A fitted model's guesses for materials that may not exist (not simulated directly)

We ran ML-r²SCAN on Pd in dilute solid solution in Al (aluminum) (space group No. 194) and found that its ΔH_sol (elemental solute reference) is -1.43 eV. We ran ML-r²SCAN on a dilute Cu solute in Cr (space group Im-3m) and found that its ΔH_sol (elemental solute reference) is 0.90 eV.